Surrogate-model predictions for known or invented materials:

Within ML-r2SCAN, Na8Sr2CaBr12Cl2 in C2/c is found to have a non-SOC r2SCAN band gap of 5.21 eV.
LaAl(GaO3)2 in P2/m (at T = 300 K) was studied in ML-r2SCAN, where its coherences' conductivity κC as a percentage of total lattice thermal conductivity equals 13.1.
the tetragonal MgF2(110)/chalcopyrite CuAlTe2(110) interface was studied in ML-r2SCAN+rVV10, where its interfacial dipole shift equals -0.41 eV.
Within ML-r2SCAN, ScCoNiAl in F-43m is found to have a magnetic moment per atom of 0.003 μB per atom.
KTi18Ga6Se9Pd6 in P-31m was studied in ML-r2SCAN, where its average volume per atom equals 18.7 Å³/atom.
Within ML-r2SCAN, CaSnSb2O4F2 in P21 (at 300 K) is found to have a heat capacity at constant volume (Cv) of 2.02 MJ/(m³ K).
Within ML-r2SCAN+U, Sr3Y2MoO9 in P-3m1 is found to have an energy separation to the next conduction band of the same spin of 0.05 eV.
ZnCdS2 in Pna2_1 was studied in ML-r2SCAN+rVV10, where its pressure coefficient of the band gap dE_g/dP equals 46 meV/GPa.